- AlF₃(01-12) (R-3c)/Al(111) (Fm-3m) interface: ML-r2SCAN+rVV10 (remark: this method failed a lab check) ideal work of separation (W_sep) 0.55 J m-2
- As(0001) (R-3m)/BAs(110) (F-43m) interface: ML-r2SCAN+rVV10 (remark: this method failed a lab check) ideal work of separation (W_sep) 0.41 J m-2
- BaSnF₆(01-12) (R-3)/RbHoSe₂(10-14) (R-3m) interface: ML-r2SCAN+rVV10 (remark: this method failed a lab check) ideal work of separation (W_sep) 0.52 J m-2
- LiNbO₂(0001) (P6₃/mmc)/MgGeO₃(110) (C2/c) interface: ML-r2SCAN+rVV10 (remark: this method failed a lab check) ideal work of separation (W_sep) 0.84 J m-2
- CuBr(110) (F-43m)/GeSe(100) (Pnma) interface: ML-r2SCAN+rVV10 (remark: this method failed a lab check) ideal work of separation (W_sep) 0.28 J m-2
- P63/mmc Ti2AlC(0001) on I4/mcm W5Si3(110): ML-r2SCAN+rVV10 (remark: this method failed a lab check) ideal work of separation (W_sep) 4.79 J m-2
- Sb₂Te₃(0001) (R-3m)/CeO₂(110) (Fm-3m) interface, lattice match 2: ML-r2SCAN+rVV10 (remark: this method failed a lab check) ideal work of separation (W_sep) 0.34 J m-2
- MgF₂(110) (P4₂/mnm)/Y₃TaO₇(010) (C222₁) interface: ML-r2SCAN+rVV10 (remark: this method failed a lab check) ideal work of separation (W_sep) 1.09 J m-2